Machine-learning estimates, not calculations

When the hexagonal Cd(0001)/rhombohedral MgAl2Se4(0001) interface is calculated with ML-predicted r2SCAN+rVV10 (remark: this method failed a lab check: work of separation), the work of separation W_sep is 0.29 J/m^2.